In place of calculations or measurements, all entries below give a machine-learned model's estimate of what the named method would yield. Some random noise has been added.

Method: ML-r2SCAN; property: interface segregation energy; structure: NbGe2 (CrSi2 type) on SiGe(110) with an interstitial Ti atom at the interface (remark: an idealized interface); value: about -2.8 eV.
Result for substitutional Al on the Si site placed at the Er (hcp)-on-Si(001) interface (remark: an idealized interface), ML-r2SCAN level, segregation energy (final minus initial energy as the dopant leaves the semiconductor interior for the best interface site): -1.5 eV.
When Mo at an interstitial site at an interface site in the Nb5Si3 (relaxed from COD 1528784)/Ge(111) stack (remark: an idealized interface) is treated with ML-r2SCAN, the dopant segregation energy (best interface site relative to the semiconductor interior, negative if the interface is preferred) is -3.1 eV.
The ML-r2SCAN value of the segregation energy for a single Mg atom replacing Si at the interface of SiGe(110) with an overlayer of NiSi2 (remark: an idealized interface) is -2.5 eV.
The ML-r2SCAN prediction for the bulk-to-interface segregation energy of the LaC2/Si(001) heterointerface hosting a single O interstitial (remark: an idealized interface) is -1.7 eV.
Property: segregation energy per dopant atom; system: the Co_i defect in the interfacial region of YGa6/SiGe(001) (remark: an idealized interface); ML-r2SCAN value: -1.14 eV.
Note that the ML-r2SCAN segregation energy (final minus initial energy as the dopant leaves the semiconductor interior for the best interface site) for the Ca5Ge3 (relaxed from COD 1525750)/Si(001) heterointerface hosting an extra Au atom between lattice sites (remark: an idealized interface) is -2.69 eV.
If you need the segregation energy (energy change on moving the dopant from inside the semiconductor to its most stable interface site) for an extra N atom between lattice sites at the YGe/SiGe(110) interface (remark: an idealized interface), ML-r2SCAN gives -3.0 eV.
In the case of Nb at an interstitial site at the boundary between SiGe(001) and a film of Hf2Si (remark: an idealized interface), the interfacial dopant segregation energy from ML-r2SCAN is -2.39 eV.
ML-r2SCAN puts the segregation energy (energy change on moving the dopant from inside the semiconductor to its most stable interface site) for C on the Ge sublattice sitting between the LaZn5 film and the Ge(001) surface (remark: an idealized interface) at -0.48 eV.
Note that the ML-r2SCAN best-site segregation energy for substitutional N at the plane of contact between VGe2 and Ge(110) (remark: an idealized interface) is about -2.12 eV.
For the bulk-to-interface segregation energy for the ZrSi (FeB type)/Si(110) heterointerface hosting the Cr_i defect (remark: an idealized interface), the ML-r2SCAN value is about -2.26 eV.
For the amorphous Ti0.8Si0.2O2/SiGe(001) interface with substitutional Se on the Si site (remark: an idealized interface; a learned potential made the glass), the interface segregation energy at the ML-r2SCAN level of theory is -1.1 eV.
